Estimates for ideal, clean interfaces

Calculations on P63/mmc Ti(10-10) on Pm-3m SrMg(110) with ML-estimated r2SCAN+rVV10 yield a work of separation W$_{sep}$ of 2 J/m^2.
Calculations on Rb$_2$S$_3$(010) on top of SrWO$_4$(001) with ML-estimated r2SCAN+rVV10 yield a work of separation W$_{sep}$ of 0.48 J/m^2.
Calculations on NiAl(111) on top of Ni$_3$Si(100) with ML-estimated r2SCAN+rVV10 yield a work of separation W$_{sep}$ of 4.35 J/m^2.
Calculations on R-3m Bi4Se3(0001) on P63mc ZnO(0001)A with ML-estimated r2SCAN+rVV10 (remark: this method failed a lab check: work of separation) yield a work of separation W$_{sep}$ of 1.02 J/m^2.